Estimates, from a fitted model

Columns: ML-estimated bandgap [eV]; ML-estimated shear modulus μ [GPa]
Co0.7V0.3Cl2 3.0 11
Li2SiSe0.6S2.4 3.8 18
Cu1.55K0.3Zn0.66Cd0.44SnS4.1 1.6 24
RbLuTe2 2.5 19
TbTmO3 5.5 77
Sr3Bi 0.19 15
FeSc2S3.92Se0.08 1.7 30
Be2SnSiSb4 0.73 36
Bi4F0.2Cl0.8I3O4 1.8 21
CuTe2Cl0.7Br0.3 1.1 13
P21/c CsGaI4 3.1 4.9
Ni3Lu7ClO13 3.5 69
LiSb3Pb0.2Ba0.8S6 1.6 16
K0.8Fe1.59Mn0.01S2 0.59 15
Mn2ScO3(PO4) 2.6 52
Sm0.06Nd0.94H3S2O9 7.2 21
Bi3GaS8Sn2 1.2 20
CsGaH8N4 4.0 14
RbCrS3 1.3 12
Imma YbFeMnO4 1.9 52
AgAlO8Se2 3.7 30
K2Zn1.8Ge2Hg1.2S8 2.9 15
Bi2Ge0.21Si0.79O5 3.6 43
Cs2SnBr5.03Cl0.97 3.2 5.8